Surrogate-model predictions for known or invented materials (not calculations)

N₂Na₃Y (Ia3̄)
functional: ML-r2SCAN
cohesive energy of the solid: 3.38 eV per atom